Surrogate-model predictions

compound & case & method & binding energy (positive if they attract) (Cr_i(+3) + Li_i(+1) → Cr_i–Li_i(+4)) [eV] \\
\hline
w-AlN & $\mathrm{Cr_{i}}$-$\mathrm{Li_{i}}$ associate & ML-estimated HSE06 & -1.24 \\